Surrogate-model predictions

Within ML-estimated r2SCAN+rVV10, Pbcn MgNb2O6(100) on Fd-3m MgAl2O4(111) is found to have a work of separation of 3.44 J/m^2. Sn(100) on a LaAlO3(10−10) substrate was studied in ML-estimated r2SCAN+rVV10 (remark: this method failed a lab check: a work of adhesion's change between two substrates), where its work of separation equals 0.69 J/m^2. PdCoO2(01-12)/SrP(10-10) was studied in ML-estimated r2SCAN+rVV10 (remark: this method failed a lab check: work of separation), where its work of separation equals 1.79 J/m^2. Within ML-estimated r2SCAN+rVV10, body-centered cubic W(110)/Na3AgO2(011) (remark: this method failed a lab check: work of separation) is found to have a work of separation of 1.62 J/m^2. Within ML-estimated r2SCAN+rVV10, rhombohedral BaTiO3(11-20)/InP(100) is found to have a work of separation of 0.79 J/m^2. Nb5Te4(100)/AcH2(111) was studied in ML-estimated r2SCAN+rVV10, where its work of separation equals 0.6 J/m^2. TiAl(101) on a rutile-type SiO2(110) substrate was studied in ML-estimated r2SCAN+rVV10 (remark: this method failed a lab check: a work of adhesion's change between two substrates), where its work of separation equals 1.39 J/m^2. Rh2S3(010)/BaF2(110) was studied in ML-estimated r2SCAN+rVV10, where its work of separation equals 0.4 J/m^2. Within ML-estimated r2SCAN+rVV10, Ni3Sn4(20-1)/CaAg(010) is found to have a work of separation of 1.77 J/m^2. Within ML-estimated r2SCAN+rVV10, VP(10-10)/NbAu2(10-10) is found to have a work of separation of 4.04 J/m^2. Within ML-estimated r2SCAN+rVV10, BaTiF6(11-20)/MnO(100) is found to have a work of separation of 0.7 J/m^2. Within ML-estimated r2SCAN+rVV10, SrO(100)/Gd3NbO7(010) is found to have a work of separation of 0.92 J/m^2. Within ML-estimated r2SCAN+rVV10, PtS(101)/IrF3(01-12) is found to have a work of separation of 0.73 J/m^2. Within ML-estimated r2SCAN+rVV10, TlBr(110)/UO3(100) is found to have a work of separation of 0.55 J/m^2. Within ML-estimated r2SCAN+rVV10, hexagonal Co(10-11)/ZnPtF6(01-12) (remark: this method failed a lab check: work of separation) is found to have a work of separation of 0.97 J/m^2. Within ML-estimated r2SCAN+rVV10, WC(10-10)/HgCdTe2(112) [zincblende (110)] (remark: this method failed a lab check: work of separation) is found to have a work of separation of 0.84 J/m^2. ZrSe3(001)/Sr3Ti2O7(001) was studied in ML-estimated r2SCAN+rVV10, where its work of separation equals 0.41 J/m^2. ZrS(001)/Pa(101) was studied in ML-estimated r2SCAN+rVV10, where its work of separation equals 1.96 J/m^2. Within ML-estimated r2SCAN+rVV10, TaB2(10-11)/Fe2B(101) is found to have a work of separation of 3.39 J/m^2. Within ML-estimated r2SCAN+rVV10, Nb2GaC(0001)/Mo(111) is found to have a work of separation of 4.12 J/m^2. YSe(100)/ScF3(100) was studied in ML-estimated r2SCAN+rVV10 (remark: this method failed a lab check: work of separation), where its work of separation equals 0.71 J/m^2. Bi(0001)/Nb2B3(010) was studied in ML-estimated r2SCAN+rVV10, where its work of separation equals 1.59 J/m^2. Within ML-estimated r2SCAN+rVV10, LaH2(111)/InGaO3(10-10) (remark: this method failed a lab check: work of separation) is found to have a work of separation of 1.79 J/m^2. P4132 Nb3Al2C(100) on P4/nmm BaHBr(001) was studied in ML-estimated r2SCAN+rVV10 (remark: this method failed a lab check: work of separation), where its work of separation equals 0.59 J/m^2. Bi(01-12)/Na(100) was studied in ML-estimated r2SCAN+rVV10, where its work of separation equals 0.86 J/m^2. Within ML-estimated r2SCAN+rVV10, SmRh(100)/TiSi2(010) (Cmcm) is found to have a work of separation of 5.24 J/m^2. SmRh(110)/Ni(110) was studied in ML-estimated r2SCAN+rVV10, where its work of separation equals 3.62 J/m^2. KN3(112)/PdSe2(001) was studied in ML-estimated r2SCAN+rVV10, where its work of separation equals 0.31 J/m^2. Within ML-estimated r2SCAN+rVV10, YGe(010)/La2O2Te(102) (remark: this method failed a lab check: work of separation) is found to have a work of separation of 1.14 J/m^2. Within ML-estimated r2SCAN+rVV10, Au(001) on a ReB2(11−20) substrate (remark: this method has passed no lab check, and failed one on pairs that react) is found to have a work of separation of 3.11 J/m^2. Fddd Sc2Te3(001) on P4/nmm LaCuOS(102) was studied in ML-estimated r2SCAN+rVV10, where its work of separation equals 0.9 J/m^2. Ta5N6(0001)/SrAgP(0001) was studied in ML-estimated r2SCAN+rVV10 (remark: this method failed a lab check: work of separation), where its work of separation equals 2.37 J/m^2.